Estimated by a model fitted to DFT

formula; method; remark; result
Cmcm TiSi2(010) on P41212 SiO2(001); surrogate r2SCAN+rVV10; this method failed a lab check: work of separation; separation work 2.57 J/m²
TaO2(100) [P4_2/mnm] on top of Ag3AsS4(010) [Pmn2_1]; surrogate r2SCAN+rVV10; this method failed a lab check: work of separation; separation work 0.98 J/m²
P63/mmc La(0001) on Immm LiC(101); surrogate r2SCAN+rVV10; this method failed a lab check: work of separation; separation work 1.27 J/m²
P63/mmc Co(0001) on I-42d AgGaS2(110); surrogate r2SCAN+rVV10; this method failed a lab check: work of separation; separation work 1.95 J/m²
In(101) on NaTaO3(010) (orthorhombic perovskite structure); surrogate r2SCAN+rVV10; this method failed a lab check: a work of adhesion's change between two substrates; ideal work of separation (W_sep) 0.51 J/m²
IrO2(100) [P4_2/mnm] on top of Cu3Au(100) [Pm-3m]; surrogate r2SCAN+rVV10; -; separation work 2.6 J/m²
Fm-3m TiC(100) on F-43m CdS(110); surrogate r2SCAN+rVV10; this method failed a lab check: work of separation; separation work 0.66 J/m²
R3m InSe(0001) on P2/c MgWO4(010); surrogate r2SCAN+rVV10; -; separation work 0.27 J/m²
YB4(001) [P4/mbm] on top of CaO2(001) [I4/mmm]; surrogate r2SCAN+rVV10; this method failed a lab check: work of separation; separation work 6.1 J/m²
film of Pb(001) on VSi2(0001); surrogate r2SCAN+rVV10; this method has passed no lab check, and failed one on pairs that react; ideal work of separation (W_sep) 1.38 J/m²
Ta2AlC(0001) [P6_3/mmc] on top of NiAl(111) [Pm-3m]; surrogate r2SCAN+rVV10; -; separation work 4.73 J/m²
Pm-3m NdCd(110) on Fd-3m YPt2(111); surrogate r2SCAN+rVV10; -; separation work 2.92 J/m²
FeCo(110) [Pm-3m] on top of TaP(103) [I4_1md]; surrogate r2SCAN+rVV10; -; separation work 3.56 J/m²
B(10-11) [R-3m] on top of BaAgSb(0001) [P6_3/mmc]; surrogate r2SCAN+rVV10; -; separation work 0.9 J/m²
P6/mmm YGa2(0001) on Pm-3m FeRh(100); surrogate r2SCAN+rVV10; -; separation work 3.22 J/m²
P-6m2 TaN(10-10) on I4/mcm Ta2Si(211); surrogate r2SCAN+rVV10; -; separation work 3.05 J/m²